In place of calculations or measurements, all entries below give a machine-learned model's estimate of what the named method would yield. Some random noise has been added.

For a system consisting of substitutional zinc on the Si site in the interfacial region of Zr$_{2}$Si/SiGe(110) (remark: an idealized interface), the surrogate r²SCAN segregation energy per atom (most stable interface position minus a position inside the semiconductor) is -1.41 eV.
The association energy (energy cost of separating the pair) for neutral pair from neutral constituents obtained with surrogate HSE06 for the Alᵢ–Nᵢ center in zinc-blende SiGe (F-43m, #216, an ordered alloy) is about 2.8 eV.
The surrogate HSE06 complex binding energy (> 0 is attractive) for neutral pair from neutral constituents for a pair made of H at the O position and Sc at an interstitial site (H_{O}–Sc_{i}) in zircon (ZrSiO4) is 1.0 eV.
Within surrogate HSE06, the E_bind for neutral pair from neutral constituents (positive = bound) for a Pt interstitial defect paired with a vanadium interstitial defect in zinc-blende Si0.5Ge0.5 (F-43m, #216, chemically ordered alloy) comes to 0.8 eV.
In the surrogate HSE06 description of Si-site As neighboring a vacancy on the Si sublattice in zinc blende Si0.5Ge0.5 (chemically ordered alloy), the association energy for neutral defects (positive = bound) is about 1.4 eV.
